Estimates from a network trained on simulations for materials that may not exist (not calculations):

formula  space group  case  method  remark  result
non-crystalline Ba5Sb31Te64 (at.%)  -  -  ML-r2SCAN+rVV10  a learned potential made the glass  density 5.84 g/cc
crystalline Mo3TaN4/a-ZrO2 stack, with 2 interfacial O atoms per nm²  -  -  ML-r2SCAN  a learned potential made the glass; this method failed a lab check  Φm,eff 4.14 eV
non-crystalline GeO1.66N0.23  -  -  ML-r2SCAN  a learned potential made the glass  formation energy -1.89 eV per atom
non-crystalline (SiO2)0.98(MgO)0.02  -  -  ML-r2SCAN with HSE06's shift  a learned potential made the glass; this method failed a lab check  estimated Tauc optical gap 7.85 eV
ordered AlSb0.5As0.5  I-42d  Al-site Mg (Mg_{Al})  ML-HSE06  further charges may be stable  acceptor ionization energy (-/0) 0.07 eV
Nb2ZnPoO6  Fm-3m  -  ML-r2SCAN  -  bulk modulus B 186 GPa
ZnSe0.5625S0.4375/InP on Al0.625Ga0.375As(001)  -  -  ML-HSE06 + SOC  this method failed a lab check  barrier height for electrons going from the first layer to the second layer -0.38 eV
In3CrO  Cmcm  -  ML-r2SCAN  without LO-TO splitting  highest-frequency Γ mode without LO–TO splitting 427 1/cm
In0.625Ga0.375As0.3125Sb0.6875/AlSb0.875As0.125 on GaSb(001)  -  -  ML-HSE06 + SOC  this method failed a lab check  barrier height for holes going from the first layer to the second layer 0.45 eV
Ti3Pt5 on Si(110)  -  -  ML-r2SCAN with HSE06 band edges  this method failed a lab check  barrier height ΦBn 0.61 eV
LaScO3/CaSnO3 on La0.5Bi0.5ScO3(001)  -  -  an ML model of a dielectric-dependent hybrid + SOC  this method failed a lab check  barrier height for holes going from the first layer to the second layer 0.74 eV
Fr8K4Tl3AgH16  Cc  -  ML-r2SCAN+rVV10  -  electron effective mass m* 0.85 m₀